A fitted model's guesses for known or invented materials.

Task: estimate the ML-r2SCAN+rVV10 result for F and S on each other's sites in GdSe2SO4F (space group P4/nmm, #129) (charge: 0).
Answer: energy to exchange two nearby atoms 2.79 eV